# A fitted model's guesses for materials that may not exist (not simulated directly)

Tc₃AlO₁₂ in R3, No. 146 was studied in ML-r²SCANh, where its optical dielectric constant equals 2.89.